Q: What does ML-r2SCAN give for the (11-20) Ra3Mo2O9 surface in R-3c, rhombohedral?
A: The surface energy γ is 0.5 J/m^2.

Q: What does ML-r2SCAN give for the (111) Mg2NiRh surface in Fm-3m, cubic?
A: The surface energy γ is 1.7 J/m^2.

Q: What does ML-r2SCAN+rVV10 give for the (010) C12H13NO8 surface in P-1, triclinic?
A: The surface energy γ is 0.2 J/m^2.

Q: What does ML-r2SCAN give for the (101) surface of YRh2Si2 in I4/mmm?
A: The surface energy γ is 2.1 J/m^2.

Task: estimate the ML-r2SCAN+rVV10 result for the (102) surface of AgO3 in P4/mmm.
Answer: surface energy γ 0.3 J/m^2

Q: What does ML-r2SCAN give for the (10-10) SrHgP surface in P63mc, hexagonal?
A: The surface energy γ is 0.7 J/m^2.

Q: What does ML-r2SCAN give for the (0001) surface of RhSm3 in P63/mmc?
A: The surface energy γ is 0.9 J/m^2.

Task: estimate the ML-r2SCAN result for the (001) surface of Ca2AuNb2 in C2/m.
Answer: surface energy γ 0.6 J/m^2

Task: estimate the ML-r2SCAN result for the (010) Ta2Sc6C surface in Pmmm, orthorhombic.
Answer: surface energy γ 1.5 J/m^2

Q: What does ML-r2SCAN give for the (001) Sc2HfZn2 surface in P4/mbm, tetragonal?
A: The surface energy γ is 1.6 J/m^2.

Q: What does ML-r2SCAN give for the (0001) Ta2Nb3Ge5W10 surface in P3m1, trigonal?
A: The surface energy γ is 2.6 J/m^2.

Q: What does ML-r2SCAN+U give for the (201) surface plane of NaSc2O2(BO3) in Pbam, orthorhombic?
A: The surface energy γ is 1.0 J/m^2.

Q: What does ML-r2SCAN give for the (10-1) SmCo2P2 surface in C2/c, monoclinic?
A: The surface energy γ is 1.2 J/m^2.

Q: What does ML-PBEsol give for the (100) surface of OPt3Si4 in C2/m?
A: The surface energy γ is 1.0 J/m^2.

Q: What does ML-r2SCAN give for the (10-14) Ni7GaO12 surface in R3, rhombohedral?
A: The surface energy γ is 1.4 J/m^2.

Q: What does ML-r2SCAN give for the (11-20) Sc3Ti2B4N3 surface in P63mc, hexagonal?
A: The surface energy γ is 2.7 J/m^2.

Q: What does ML-r2SCAN give for the (321) Sc15Ni6Mo5N24 surface in Im-3m, cubic?
A: The surface energy γ is 2.0 J/m^2.

Task: estimate the ML-r2SCAN+rVV10 result for the (001) surface of CCl3F in Pnma.
Answer: surface energy γ 0.1 J/m^2

Task: estimate the ML-r2SCAN+rVV10 result for the (01-18) surface of SrCaN in R3m.
Answer: surface energy γ 0.6 J/m^2

Q: What does ML-r2SCAN give for the (010) surface of Lu3Ta3P8 in P21/c?
A: The surface energy γ is 1.1 J/m^2.

Task: estimate the ML-r2SCAN result for the (11-20) surface of HfTi5Al3 in P63/mcm.
Answer: surface energy γ 2.0 J/m^2

Task: estimate the ML-r2SCAN result for the (001) Ta9Ti7Al3B23 surface in Pm, monoclinic.
Answer: surface energy γ 2.3 J/m^2

Q: What does ML-r2SCAN give for the (100) Y7In16Sb surface in Amm2, orthorhombic?
A: The surface energy γ is 0.8 J/m^2.

Q: What does ML-r2SCAN give for the (001) La4Ge5Si2 surface in P2/m, monoclinic?
A: The surface energy γ is 0.8 J/m^2.